Please note that all values here are machine-learned estimates of the indicated method's results, not actual calculations or measurements. Some random noise has been added.

Within the ML-estimated r2SCAN+rVV10 approximation, the impurity-modified work of separation for RuB2(210) coated with In(101), with S impurities at 6.8e14 cm⁻² at the boundary (remark: this method has passed no lab check, and failed one on pairs that react) takes the value 0.57 J m⁻².
In this work, the work of separation after relaxation for Cu(001) on V-terminated V2AlC(0001) with an amount of N equivalent to 0.19 ML trapped beneath the film (remark: this method has passed no lab check, and failed one on pairs that react) at the ML-estimated r2SCAN+rVV10 level is 3.30 J m⁻².
Question: For the Au(111)/baddeleyite-type ZrO2(001) interface with an amount of N equivalent to 1/2 ML (remark: not checked against measurements), what is the work of separation after relaxation in ML-estimated r2SCAN meta-GGA? Answer: about 0.2 J m⁻².
For a film of Mg(0001) on B-terminated MgB2(0001) with a sheet density of 7.0e14 P atoms per cm² at the interface (remark: not checked against measurements), ML-estimated r2SCAN meta-GGA gives the relaxed adhesion energy (work per area to split the interface, minimized over which surface keeps the impurity) as about 1.9 J m⁻².
For the relaxed adhesion energy (work per area to split the interface, minimized over which surface keeps the impurity) of CuAu(101) on Si-terminated La2SiO5(010) with 12.9 atoms of Cl per square nanometre trapped beneath the film (remark: this method failed a lab check: a work of adhesion's change between two substrates), ML-estimated r2SCAN+rVV10 yields about 0.5 J m⁻².
System: a film of Mo(110) on LaScO3(001) with P at a dose of 1.1e15 cm^-2 at the interface (remark: not checked against measurements); functional: ML-estimated r2SCAN meta-GGA; relaxed work of separation: 0.6 J m⁻².
For an interface holding a sheet density of 8.2e14 Ti atoms per cm² between Ag(001) and Ti2N(101) (remark: this method has passed no lab check, and failed one on pairs that react), we find the ML-estimated r2SCAN+rVV10 work of separation (relaxed separated slabs minus the joined interface, per unit area, with the impurity on its preferred side) to be 3.28 J m⁻².
For a system consisting of the Ir(111)/SrF2(110) interface after the addition of 11.7 atoms/nm² of Cl (remark: this method failed a lab check: a work of adhesion's change between two substrates), the ML-estimated r2SCAN+rVV10 impurity-modified work of separation is 0.5 J m⁻².
ML-estimated r2SCAN meta-GGA predicts the separation energy per unit area (after relaxation, impurity kept on the side that minimizes the energy) for In(101)/CoSi2(110) with H at a coverage of 1/2 ML between film and substrate (remark: not checked against measurements) to be 1.2 J m⁻².
The relaxed work of separation for TiN(001) deposited over 9.1 atoms of Cl per square nanometre on TiSi-terminated Ti5Si3(0001) (remark: not checked against measurements), according to ML-estimated r2SCAN meta-GGA, is about 0.7 J m⁻².
In ML-estimated r2SCAN meta-GGA, the separation energy per unit area (after relaxation, impurity kept on the side that minimizes the energy) associated with the Pd(111)-on-α-cristobalite-type SiO2(101) interface carrying Cl at an areal density of 6.1 nm^-2 (remark: not checked against measurements) is 0.09 J m⁻².
Evaluating the work of separation for a layer of W(110) on a substrate of LaScO3(100) with Cl impurities at 1.2e15 cm⁻² sandwiched between them (remark: this method failed a lab check: a work of adhesion's change between two substrates) with ML-estimated r2SCAN+rVV10 gives 0.9 J m⁻².
Note on MgAl2O4(001) coated with Ag(111), with 4.6 atoms of B per square nanometre at the boundary (remark: this method failed a lab check: a work of adhesion's change between two substrates): film-substrate work of separation (including relaxation, with the impurity remaining on the surface where it is more stable) with ML-estimated r2SCAN+rVV10 is 0.8 J m⁻².
Evaluating the relaxed interfacial work of separation for Ti(0001) on WC-terminated W2C(110) with 8.8 atoms of O per square nanometre trapped beneath the film (remark: this method has passed no lab check, and failed one on pairs that react) with ML-estimated r2SCAN+rVV10 gives about 3.59 J m⁻².
The table lists the ML-estimated r2SCAN meta-GGA work of separation after relaxation for the Ca(001)/ReB2(11-20) interface with Cl at 0.38 monolayer coverage (remark: not checked against measurements) as 2.2 J m⁻².
Property: relaxed separation energy per unit area; system: the Ag(111)-on-Ta-terminated tungsten carbide-type TaN(0001) interface carrying 3/4 ML of N (remark: not checked against measurements); ML-estimated r2SCAN meta-GGA value: about 0.9 J m⁻².
With ML-estimated r2SCAN+rVV10, the relaxed adhesion energy (work per area to split the interface, minimized over which surface keeps the impurity) for the Tl(0001)/α-cristobalite-type SiO2(001) stack with 6.7e14 atoms/cm² of B between the layers (remark: this method failed a lab check: a work of adhesion's change between two substrates) is 0.5 J m⁻².
Based on ML-estimated r2SCAN+rVV10, the relaxed work of separation (cost per unit area of detaching the film, with the impurity on the more favourable face) for the Sb(0001)/LaPO4(010) stack with 5.4 atoms of F per square nanometre between the layers (remark: this method failed a lab check: a work of adhesion's change between two substrates) is estimated at about 0.5 J m⁻².
